Machine-learning estimates, not calculations

1. CoAl(110) on HfSi2(101) (C49 structure): ML-predicted r2SCAN+rVV10 (remark: this method has passed no lab check, and failed one on pairs that react) W_sep 3.18 J/m²
2. P-3m1 TiSe2(0001) on P63/mmc Zr(10-10): ML-predicted r2SCAN+rVV10 W_sep 2.41 J/m²
3. R-3m thallium bismuth sulfide (0001)/P63/mmc molybdenum disulfide (0001) interface: ML-predicted r2SCAN+rVV10 W_sep 0.24 J/m²
4. Pnma nickel monosilicide (001)/Pm-3m TbMg(110) interface: ML-predicted r2SCAN+rVV10 W_sep 2.92 J/m²
5. niobium pentoxide (110) with a niobium(110) overlayer: ML-predicted r2SCAN+rVV10 (remark: this method failed a lab check: a work of adhesion's change between two substrates) W_sep 2.57 J/m²
6. Im-3m Ir3Ge7(110)/I-43m Pd16S7(110) interface: ML-predicted r2SCAN+rVV10 W_sep 2.91 J/m²
7. Cmcm zirconium disilicide (010)/I4/mcm ditantalum boride (001) interface: ML-predicted r2SCAN+rVV10 W_sep 5.4 J/m²
8. Fd-3m HfW2(100)/I4/mmm zirconium trialuminide (001) interface: ML-predicted r2SCAN+rVV10 W_sep 4.15 J/m²